A fitted model's guesses (not calculations)

formula, theory, remark, work of separation W_sep [J m-2]
Fm3̄m NiSi₂(110)/I4/mmm SnF₄(001) interface, ML-r2SCAN+rVV10, this method failed a lab check, 0.49
P3̄m1 BaMg₂P₂(0001)/P3̄1m CaSb₂O₆(112̄0) interface, ML-r2SCAN+rVV10, this method failed a lab check, 1.84
R3m InGaZnO4(11-20) on Fm-3m LiH(100), ML-r2SCAN+rVV10, this method failed a lab check, 1.18
"Fm3̄m ZrC(100)/Fm3̄m RbF(100) interface, fit 2", ML-r2SCAN+rVV10, this method failed a lab check, 0.40
Fm3̄m ZrO₂(110)/P6₃mc InN(0001)A interface, ML-r2SCAN+rVV10, this method failed a lab check, 1.88
I4₁/a CaMoO₄(101)/R3̄c CaCO₃(0001) interface, ML-r2SCAN+rVV10, this method failed a lab check, 1.00
Im3̄m Ta(111)/Fm3̄m AgCl(100) interface, ML-r2SCAN+rVV10, this method failed a lab check, 2.46
F4̄3m CuBr(100)/Pnma SnS(100) interface, ML-r2SCAN+rVV10, this method failed a lab check, 0.45